Machine-learning estimates, not calculations

When P-3m1 Ti2O(0001) on R-3c Fe2O3(0001) is calculated with ML-r²SCAN+rVV10 (remark: this method failed a lab check: work of separation), the work of separation is 3.85 J/m².
We ran ML-r²SCAN+rVV10 on a hexagonal LiPd(0001)/tetragonal TiGa3(001) junction and found that its work of separation is 3.18 J/m².
We ran ML-r²SCAN+rVV10 on Ca(111) on IrSi(011) (MnP structure) (remark: this method has passed no lab check, and failed one on pairs that react) and found that its work of separation is 2.72 J/m².
When a η′-Cu6Sn5(100)/AlB2-type YSi2(11-20) junction is calculated with ML-r²SCAN+rVV10, the work of separation is 1.39 J/m².
We ran ML-r²SCAN+rVV10 on a tetragonal SmSF(001)/hexagonal Li3As(10-10) junction and found that its work of separation is 0.56 J/m².
When a C15 ScNi2(100)/tetragonal TeO2(100) junction is calculated with ML-r²SCAN+rVV10 (remark: this method failed a lab check: work of separation), the work of separation is 4.16 J/m².
When a trigonal Te(10-10)/orthorhombic Ca2SnO4(010) junction is calculated with ML-r²SCAN+rVV10, the work of separation is 0.82 J/m².
When a rhombohedral Ni3S2(10-11)/cubic GaSb(100) junction is calculated with ML-r²SCAN+rVV10 (remark: this method failed a lab check: work of separation), the work of separation is 0.98 J/m².
When a tetragonal HfH2(101)/hexagonal YCu5(10-10) junction is calculated with ML-r²SCAN+rVV10, the work of separation is 2.03 J/m².
When a rock-salt HoAs(100)/tetragonal BiOF(001) junction is calculated with ML-r²SCAN+rVV10 (remark: this method failed a lab check: work of separation), the work of separation is 0.88 J/m².
We ran ML-r²SCAN+rVV10 on a fcc Ag(100)/rhombohedral AlF3(10-14) junction (remark: this method failed a lab check: work of separation) and found that its work of separation is 0.38 J/m².
When Fm-3m NbN(100) on Fm-3m NaCl(100) is calculated with ML-r²SCAN+rVV10 (remark: this method failed a lab check: work of separation), the work of separation is 0.35 J/m².
We ran ML-r²SCAN+rVV10 on P63/mmc AlTi4N3(0001) on Pnma GeSe(100) (remark: this method failed a lab check: work of separation) and found that its work of separation is 2.95 J/m².
We ran ML-r²SCAN+rVV10 on a cubic ScAl3(100)/tetragonal ZnGa2Se4(001) junction (remark: this method failed a lab check: work of separation) and found that its work of separation is 1.66 J/m².
When an AlB2-type YSi2(10-10)/tetragonal ZnGa2Te4(100) junction is calculated with ML-r²SCAN+rVV10 (remark: this method failed a lab check: work of separation), the work of separation is 0.4 J/m².
We ran ML-r²SCAN+rVV10 on Im-3m Li(110) on Pbcn BiVO4(010) (remark: this method failed a lab check: work of separation) and found that its work of separation is 1.79 J/m².
When a cubic HfN(100)/cubic LaSn3(100) junction is calculated with ML-r²SCAN+rVV10, the work of separation is 1.66 J/m².
We ran ML-r²SCAN+rVV10 on a cubic K2PtCl6(111)/cubic Ge(111) junction and found that its work of separation is 0.65 J/m².
When a tetragonal TiAl3(001)/TiO2(112) [I41/amd] junction is calculated with ML-r²SCAN+rVV10 (remark: this method failed a lab check: work of separation), the work of separation is 1.92 J/m².
We ran ML-r²SCAN+rVV10 on a cubic MgAg(110)/hexagonal Pd2Ge(10-10) junction and found that its work of separation is 2.44 J/m².
We ran ML-r²SCAN+rVV10 on Pm-3m AuZn(110) on Pm-3m KZnF3(110) (remark: this method failed a lab check: work of separation) and found that its work of separation is 0.81 J/m².
We ran ML-r²SCAN+rVV10 on a tetragonal BaNb4O6(001)/tetragonal MgSiAs2(101) junction (remark: this method failed a lab check: work of separation) and found that its work of separation is 0.97 J/m².
When a hexagonal Nd(0001)/cubic ZnS(111)B junction is calculated with ML-r²SCAN+rVV10 (remark: this method failed a lab check: work of separation), the work of separation is 2.32 J/m².
We ran ML-r²SCAN+rVV10 on the interface between Ni(111) and Ti-terminated Ti2AlC(0001) (remark: this method has passed no lab check, and failed one on pairs that react) and found that its work of separation is 5.27 J/m².